1. β-Al0.25Ga1.75O3/β-Ga2O3 heterojunction, pseudomorphic on β-Al0.75Ga1.25O3(001): an ML model of a dielectric-dependent hybrid + SOC (remark: this method failed a lab check) electron barrier from the first layer into the second -0.20 eV
2. β-Al0.5Ga1.5O3/β-Al1.25In0.5Ga0.25O3 heterojunction, pseudomorphic on β-Al1.5In0.25Ga0.25O3(001): an ML model of a dielectric-dependent hybrid + SOC (remark: this method failed a lab check) electron barrier from the first layer into the second 0.00 eV
3. β-Al0.75In0.5Ga0.75O3/β-Al1.25In0.5Ga0.25O3 on β-Al0.5Ga1.5O3(−201): an ML model of a dielectric-dependent hybrid + SOC (remark: this method failed a lab check) electron barrier from the first layer into the second 0.44 eV
4. BaHf0.75Ti0.25O3/MgSnO3 heterojunction, pseudomorphic on KNb0.5Sb0.5O3(001): an ML model of a dielectric-dependent hybrid + SOC (remark: this method failed a lab check) electron barrier from the first layer into the second -0.30 eV
5. Sr0.5Pb0.5TiO3/Sr0.5Pb0.5Hf0.25Ti0.75O3 on SrTiO3(001): an ML model of a dielectric-dependent hybrid + SOC (remark: this method failed a lab check) electron barrier from the first layer into the second -0.05 eV
6. β-Ga2O3/β-Al1.5Ga0.5O3 heterojunction, pseudomorphic on β-AlIn0.5Ga0.5O3(001): an ML model of a dielectric-dependent hybrid + SOC (remark: this method failed a lab check) electron barrier from the first layer into the second 1.24 eV
7. CaSn0.5Ti0.5O3/Ba0.5Pb0.5Sn0.25Ti0.75O3 heterojunction, pseudomorphic on Ba0.5Pb0.5Zr0.5Ti0.5O3(001): an ML model of a dielectric-dependent hybrid + SOC (remark: this method failed a lab check) electron barrier from the first layer into the second -1.11 eV
8. β-Al0.25In0.25Ga1.5O3/β-Al0.5In0.5GaO3 heterojunction, pseudomorphic on β-Al0.75Ga1.25O3(010): an ML model of a dielectric-dependent hybrid + SOC (remark: this method failed a lab check) electron barrier from the first layer into the second -0.13 eV